Estimated by a model fitted to DFT

surrogate DFT-HSE06 run on monoclinic HfO2, Mo_Hf–Ni_i complex finished: binding energy of the complex (energy released on pairing) for Fermi energy at the conduction band edge = 0.66 eV